Machine-learning estimates, not calculations

## monoclinic HfO2, La on Hf's site next to Se on O's site
surrogate HSE06 results
binding energy (positive if they attract) (between neutral defects): 1.62 eV